{"compound": "YPd6Al", "space_group": "P4/mmm", "method": "ML-r²SCAN", "elastic modulus c12 [GPa]": 132}
{"compound": "LaPtSb", "space_group": "P213", "method": "ML-r²SCAN", "elastic modulus c12 [GPa]": 83}